Surrogate-model predictions

surrogate r2SCAN+rVV10 gives HfSiS(001) (P4/nmm) on TbMg(110) (Pm3̄m) a work of separation of 1.46 J/m².
surrogate r2SCAN+rVV10 predicts that ScPdSb(100) (F4̄3m) on FeGa₃(001) (P4₂/mnm) has a work of separation of 2.2 J/m².
surrogate r2SCAN+rVV10 predicts that RbBr(110) (Fm3̄m) on ZnSnF₆(011̄2) (R3̄) has a work of separation of 0.33 J/m².
surrogate r2SCAN+rVV10 gives R-3m PdCoO2(01-15) on I4/mcm Mo2B(211) a work of separation of 3.55 J/m².
surrogate r2SCAN+rVV10 predicts that Pnma Ru2Si(001) on P63mc GaN(11-20) (remark: this method failed a lab check: work of separation) has a work of separation of 2.16 J/m².
surrogate r2SCAN+rVV10 gives TaO₂(101) (P4₂/mnm) on Nb₃B₄(001) (Immm) a work of separation of 3.02 J/m².
surrogate r2SCAN+rVV10 predicts that Ir(111) (Fm3̄m) on Y₂C(101̄4) (R3̄m) has a work of separation of 3.7 J/m².
surrogate r2SCAN+rVV10 gives LaCu₂(101̄1) (P6/mmm) on CaZn₂As₂(0001) (P3̄m1) (remark: this method failed a lab check: work of separation) a work of separation of 1.71 J/m².
surrogate r2SCAN+rVV10 predicts that Fd-3m ZrMo2(100) on R-3m CaCN2(01-12) (remark: this method failed a lab check: work of separation) has a work of separation of 1.43 J/m².
surrogate r2SCAN+rVV10 predicts that LaSn₃(100) (Pm3̄m) on MgTe₂(100) (Pa3̄) (remark: this method failed a lab check: work of separation) has a work of separation of 1.22 J/m².
surrogate r2SCAN+rVV10 predicts that FePt(001) (P4/mmm) on AlNbO₄(001) (C2/m) (remark: this method failed a lab check: work of separation) has a work of separation of 1.96 J/m².
surrogate r2SCAN+rVV10 predicts that Mo₃Al₂C(100) (P4₁32) on Ba₂ZrO₄(001) (I4/mmm) (remark: this method failed a lab check: work of separation) has a work of separation of 1.51 J/m².
surrogate r2SCAN+rVV10 predicts that Sb(0001) on Na2O(111) (antifluorite structure) (remark: this method failed a lab check: a work of adhesion's change between two substrates) has a work of separation of 0.34 J/m².
surrogate r2SCAN+rVV10 gives Os(0001) deposited on MgCO₃(101̄4) (remark: this method failed a lab check: a work of adhesion's change between two substrates) a work of separation of 0.65 J/m².
surrogate r2SCAN+rVV10 predicts that BAs(111)B (F4̄3m) on SiO₂(001) (I4̄2d) has a work of separation of 1.46 J/m².
surrogate r2SCAN+rVV10 gives Rh(111) deposited on Ti-ended Ti₂SC(0001) (remark: this method has passed no lab check, and failed one on pairs that react) a work of separation of 5.84 J/m².
surrogate r2SCAN+rVV10 gives Ir(111) deposited on N-ended Ti₃AlN(001) (remark: this method has passed no lab check, and failed one on pairs that react) a work of separation of 4.63 J/m².
surrogate r2SCAN+rVV10 predicts that Sr₄P₂O(001) (I4/mmm) on TiS₃(001) (P2₁/m) has a work of separation of 0.68 J/m².
surrogate r2SCAN+rVV10 predicts that I41/amd GdVO4(100) on Fm-3m SnF3(111) has a work of separation of 0.5 J/m².
surrogate r2SCAN+rVV10 gives Sb₂Te(0001) (P3̄m1) on Ba₃V₂O₈(0001) (R3̄m) (remark: this method failed a lab check: work of separation) a work of separation of 0.23 J/m².
surrogate r2SCAN+rVV10 predicts that BaTiO₃(100) (P4mm) on ZnGa₂O₄(100) (Fd3̄m) has a work of separation of 2.02 J/m².
surrogate r2SCAN+rVV10 gives P63/mmc Re(10-11) on P-3m1 PtSe2(0001) a work of separation of 2.09 J/m².
surrogate r2SCAN+rVV10 gives Cd(101̄0) (P6₃/mmc) on BaSb₂O₆(112̄0) (P3̄1m) (remark: this method failed a lab check: work of separation) a work of separation of 1.12 J/m².
surrogate r2SCAN+rVV10 gives NbSe₂(0001) (P6₃/mmc) on InSb(111)A (F4̄3m) (remark: this method failed a lab check: work of separation) a work of separation of 0.52 J/m².